Rough figures, taken from calculations and perturbed at random

Ca substituting for Al immediately neighbouring a single Si atom replacing Al in corundum (Al2O3) was studied in approximate HSE06, where its 0/-2 transition level relative to the CBM (downward) equals 0.79 eV.